Machine-learning estimates, not calculations

Task: estimate the surrogate r2SCAN+rVV10 result for MAX-phase Zr$_{2}$InN(0001) on cubic MgAg(100).
Answer: work of separation 2.66 J/m²

Task: estimate the surrogate r2SCAN+rVV10 result for Pm-3m YMg(110) on Fm-3m Fe3Al(100).
Answer: work of separation 2.64 J/m²

Task: estimate the surrogate r2SCAN+rVV10 result for Fd-3m TiW(110) [bcc (110)] on P-62m Pt2Ge(10-10).
Answer: work of separation 4.79 J/m²

Q: What does surrogate r2SCAN+rVV10 give for fluorite-type NiSi$_{2}$(110) on fluorite-type PtIn$_{2}$(110)?
A: The work of separation is 1.93 J/m².